Estimates for ideal, clean interfaces

formula, functional, remark, interfacial work of separation [J/m^2]
Al(100)/TbZn(111) junction, surrogate r2SCAN+rVV10, -, 2.3
Pm-3m NbO(100) on Fm-3m PbS(111), surrogate r2SCAN+rVV10, this method failed a lab check: work of separation, 1.5
CoPt(100)/Cd(10-10) junction, surrogate r2SCAN+rVV10, -, 2.8
ZnGa2O4(100)/Cu2CdSiTe4(001) junction, surrogate r2SCAN+rVV10, -, 0.9
RuO2(110)/LaRu2(100) junction, surrogate r2SCAN+rVV10, -, 3.6
Ti5Si3(10-10)/WC(10-10) junction, surrogate r2SCAN+rVV10, -, 5.1
B13C2(0001)/SrPd5(0001) junction, surrogate r2SCAN+rVV10, -, 4.5
Cmcm NiB(111) on Pnma FeB(210), surrogate r2SCAN+rVV10, -, 3.8
R-3 Y6WO12(01-12) on Cmce KO(110), surrogate r2SCAN+rVV10, -, 1.2
Cu2CdGeTe4(001)/Sr3Ti2O7(001) junction, surrogate r2SCAN+rVV10, -, 0.6
PrPt2(111)/CaGa4O7(100) junction, surrogate r2SCAN+rVV10, this method failed a lab check: work of separation, 3.3
P4/mmm MnPt(001) on Fd-3m MgAl2O4(100), surrogate r2SCAN+rVV10, this method failed a lab check: work of separation, 2.4
R-3m B6O(0001) on C2/c SrAl4O7(100), surrogate r2SCAN+rVV10, -, 1.6
Ta2C(01-11)/Cu2GeTe3(010) junction, surrogate r2SCAN+rVV10, -, 1.9
hexagonal C(0001)/Na2O(111) junction, surrogate r2SCAN+rVV10, this method failed a lab check: work of separation, 0.3
Ni2B(101)/NdGa2(10-11) junction, surrogate r2SCAN+rVV10, -, 3.3
LiGa(110)/Cu2ZnSiTe4(110) junction, surrogate r2SCAN+rVV10, this method failed a lab check: work of separation, 1
Sm2O2Se(01-11)/AlGaN2(010) [wurtzite (10-10)] junction, surrogate r2SCAN+rVV10, -, 1.2
PtGe(001)/PdCoO2(0001) junction, surrogate r2SCAN+rVV10, -, 3.8
CuAu(110)/Sr4As2O(001) junction, surrogate r2SCAN+rVV10, this method failed a lab check: work of separation, 1.3
CoPt(001)/fcc Co(110) junction, surrogate r2SCAN+rVV10, -, 4.3
InTaO4(010) covered by La(001), surrogate r2SCAN+rVV10, this method failed a lab check: a work of adhesion's change between two substrates, 2.8
I-4 ZnIn2Se4(100) on Fd-3m CoAl2O4(100), surrogate r2SCAN+rVV10, -, 1.4
ScTe(10-11)/WN(10-10) junction, surrogate r2SCAN+rVV10, -, 1.9